Estimated by a model fitted to DFT

monoclinic Ga2O3, tellurium at an oxygen site beside sodium on the gallium site by estimated HSE06 -> binding energy (positive if they attract) (Na_Ga(-2) + Te_O(+2) → Na_Ga–Te_O(0)) 2.44 eV
bixbyite In2O3 [Ia-3], Be on In's site next to Cd on In's site by ML-predicted HSE06 -> binding energy (positive if they attract) (Be_In(0) + Cd_In(-1) → Be_In–Cd_In(-1)) 0.32 eV
diamond cubic Si [Fd-3m], interstitial Ni atom in the first coordination shell of one C atom in an interstitial position by ML-estimated HSE06 -> binding energy in the neutral charge state 0.88 eV
theta-Al2O3, C occupying one O site as a nearest neighbour of Ca occupying one Al site by estimated HSE06 -> neutral complex dissociation energy 2.34 eV